Learned estimates of DFT results for real and hypothetical materials.

Task: estimate the ML-r2SCAN+rVV10 with HSE06 band edges result for rhombohedral Al2O3(0001) covered by orthorhombic Ag3PS4(010).
Answer: valence offset (film less substrate) 1.48 eV